Approximate values from a learned model for real and hypothetical materials

According to ML-r²SCAN, Rb2Cu2S3 in C2/m has a real part of the dielectric function at 633 nm of 2.8.
At the ML-r²SCAN level, La6Ru2In in C2/m shows a real part of the dielectric function at 633 nm of -1.0.
According to ML-r²SCAN, orthorhombic BaLaZn4 intermetallic in #44 has a real part of the dielectric function at 633 nm of -6.8.
According to ML-r²SCAN, La3Mg2Ga9Si8Ir12 in Imm2 has a real part of the dielectric function at 633 nm of 8.3.
According to ML-r²SCAN, tetragonal calcium titanium vanadium nitride CaTi5V9N9 in #115 has a real part of the dielectric function at 633 nm of 1.1.
At the ML-r²SCAN level, tetragonal Ni4Mo3Al intermetallic in #123 shows a real part of the dielectric function at 633 nm of -2.8.
At the ML-r²SCAN level, orthorhombic Ba3AuGa intermetallic in #69 shows a real part of the dielectric function at 633 nm of -3.6.
At the ML-r²SCAN level, orthorhombic platinum lead selenide Pt3Pb2Se2 in #63 shows a real part of the dielectric function at 633 nm of 6.1.
At the ML-r²SCAN level, orthorhombic Ta2NiMo intermetallic in #63 shows a real part of the dielectric function at 633 nm of 2.2.
According to ML-r²SCAN, Nb4GeAs2Ga in P-6m2 has a real part of the dielectric function at 633 nm of 5.0.
According to ML-r²SCAN, rhombohedral Sr2CuGa16 intermetallic in #160 has a real part of the dielectric function at 633 nm of -24.7.
According to ML-r²SCAN, monoclinic Ca3In2Sn4 intermetallic in #12 has a real part of the dielectric function at 633 nm of 7.1.
According to ML-r²SCAN, rhombohedral calcium platinum gallium boride Ca2Pt6GaB in #166 has a real part of the dielectric function at 633 nm of 1.6.
According to ML-r²SCAN, monoclinic Ca2Pt2Ga3Sn intermetallic in #8 has a real part of the dielectric function at 633 nm of -2.3.
According to ML-r²SCAN, cubic Pd2MnSn intermetallic in #216 has a real part of the dielectric function at 633 nm of -4.2.
According to ML-r²SCAN, hexagonal indium yttrium arsenide InY4As3 in #194 has a real part of the dielectric function at 633 nm of 5.3.
At the ML-r²SCAN level, BaNi2GaP in I4mm shows a real part of the dielectric function at 633 nm of -2.8.
According to ML-r²SCAN, tetragonal calcium gallium germanide CaGa2Ge2 in #139 has a real part of the dielectric function at 633 nm of 8.6.
According to ML-r²SCAN, orthorhombic Pt5CoIn4 intermetallic in #64 has a real part of the dielectric function at 633 nm of -4.4.
According to ML-r²SCAN, LaRu2Mo2B in P3m1 has a real part of the dielectric function at 633 nm of 2.8.
At the ML-r²SCAN level, tetragonal Nb5Rh4Pd intermetallic in #123 shows a real part of the dielectric function at 633 nm of -2.5.
At the ML-r²SCAN level, ZnIn2GaCu2 in Ibam shows a real part of the dielectric function at 633 nm of -20.1.
According to ML-r²SCAN, tetragonal lanthanum germanide LaGe4 in #139 has a real part of the dielectric function at 633 nm of -5.4.
According to ML-r²SCAN, orthorhombic La2Y6Al3GaPt6 in #74 has a real part of the dielectric function at 633 nm of -2.8.
According to ML-r²SCAN, MoSnBi in Fddd has a real part of the dielectric function at 633 nm of 8.4.
According to ML-r²SCAN, tetragonal Ba8In9Ga3Ge4Rh16 in #99 has a real part of the dielectric function at 633 nm of -1.5.
At the ML-r²SCAN level, orthorhombic niobium molybdenum germanide NbMoGe in #62 shows a real part of the dielectric function at 633 nm of 2.5.
According to ML-r²SCAN, tetragonal HfPt7 intermetallic in #139 has a real part of the dielectric function at 633 nm of -9.6.
According to ML-r²SCAN, orthorhombic ZrMn6Ga2Sn4 intermetallic in #65 has a real part of the dielectric function at 633 nm of -2.0.
At the ML-r²SCAN level, tetragonal scandium manganese cobalt boride Sc2MnCo5B2 in #82 shows a real part of the dielectric function at 633 nm of 4.4.
At the ML-r²SCAN level, Y2AgNi in Amm2 shows a real part of the dielectric function at 633 nm of -5.7.
At the ML-r²SCAN level, CaNdScAg in C2 shows a real part of the dielectric function at 633 nm of -5.4.